Approximate values from a learned model for real and hypothetical materials (not calculations)

Y12Bi3PaO28 (C2/m, no. 12) by ML-r2SCAN+rVV10 => D_calc 6.5 g/cm³